None of the values below was calculated or measured; each is a machine-learned estimate of what the named method would yield. Some random noise has been added.

In this work, the work of separation (relaxed separated slabs minus the joined interface, per unit area, with the impurity on its preferred side) for the Mo (110)/SiO2 (100) (rutile type) junction incorporating 0.80 ML of fluorine (remark: not checked against measurements) at the ML-estimated r2SCAN level is 0.10 J m-2.
The entry for Ir (111) on V-terminated aluminium diboride-structured VB2 (0001) with boron at a dose of 9.3e14 cm^-2 trapped beneath the film (remark: this method has passed no lab check, and failed one on pairs that react) records the ML-estimated r2SCAN+rVV10 relaxed separation work as 5.0 J m-2.
The ML-estimated r2SCAN prediction for the best-site segregation energy (interface minus semiconductor interior) of the nitrogen-on-Si substitution at the interface between NiGe and Si (100) (remark: an idealized interface) is -2.1 eV.
When the Yb/Si (110) heterointerface hosting the hafnium interstitial (remark: an idealized interface) is treated with ML-estimated r2SCAN, the bulk-to-interface segregation energy is -2.5 eV.
Here the binding energy of the complex (energy released on pairing) for neutral defects for a pair made of a Ti interstitial and O-site P in B1 MgO is given by ML-estimated HSE06 as 6.09 eV.
Method: ML-estimated r2SCAN; property: dopant segregation energy (best interface site relative to the semiconductor interior, negative if the interface is preferred); structure: an extra oxygen atom between lattice sites sitting between the Er5Si3 film and the Si (100) surface (remark: an idealized interface); value: -1.78 eV.
[ML-estimated HSE06] The pairing energy for neutral pair from neutral constituents (energy released on pairing) for the (Co_{Ga}–Fe_{i}) defect complex in beta-Ga2O3 is about 0.92 eV.
The trap binding energy (last interstitial only, all species neutral, positive if trapped) obtained with ML-estimated HSE06 for the defect in diamond-cubic Ge made by adding an extra tantalum atom between lattice sites to a complex of one vacancy and two B on adjoining lattice sites is 5.0 eV.
Question: For a defect pair of substitutional Ni and interstitial H in diamond-cubic Ge, what is the binding energy (positive if they attract) (between neutral defects) in ML-estimated HSE06? Answer: 1.6 eV.
ML-estimated r2SCAN predicts the interface segregation energy (lowest-energy interface site minus semiconductor bulk site) for substitutional beryllium on the Si site at the interface of Si (100) with an overlayer of Ca5Ge3 (remark: an idealized interface) to be about -1.8 eV.
